Surrogate-model predictions

a film of PtGe$_{2}$(010) on TaB$_{2}$(10$\bar{1}$1) was studied in ML-estimated r2SCAN+rVV10, where its work of separation equals 1.9 J/m².
Within ML-estimated r2SCAN+rVV10, a film of Ru$_{7}$B$_{3}$(11$\bar{2}$0) on Pt(110) is found to have a work of separation of 4.5 J/m².
a film of CuS(0001) on AgScO$_{2}$(01$\bar{1}$2) was studied in ML-estimated r2SCAN+rVV10 (remark: this method failed a lab check: work of separation), where its work of separation equals 0.9 J/m².
a film of TaS$_{2}$(0001) on Mg$_{2}$Si(111) was studied in ML-estimated r2SCAN+rVV10 (remark: this method failed a lab check: work of separation), where its work of separation equals 1.2 J/m².
a film of Mo$_{3}$Ga(111) on PrH$_{2}$(111) was studied in ML-estimated r2SCAN+rVV10, where its work of separation equals 2.9 J/m².
a film of Pb(100) on Al$_{2}$TiO$_{5}$(011) was studied in ML-estimated r2SCAN+rVV10 (remark: this method failed a lab check: work of separation), where its work of separation equals 0.3 J/m².
a film of CuAu(101) on SrS$_{2}$(100) was studied in ML-estimated r2SCAN+rVV10 (remark: this method failed a lab check: work of separation), where its work of separation equals 1.2 J/m².
a film of Cu(110) on Ta(110) was studied in ML-estimated r2SCAN+rVV10, where its work of separation equals 3.8 J/m².